Estimates, from a fitted model

For each compound: ML-estimated band gap [eV]; ML-estimated bulk modulus [GPa]
Ca-Ba-Sn compound CaBaSn 0.80 28.6
CsH4O5Sb 4.56 26.8
Cs1.94Cu0.06P3 1.34 15.5
CsInO6Te2 3.90 35.3
holmium iron oxide Ho2Fe2O5 2.14 141
Cs2SnBr1.65F4.35 4.25 14.7
barium strontium oxide Ba0.2Sr0.8O 4.92 88
cerium gadolinium copper telluride CeGd2CuTe6 0.31 53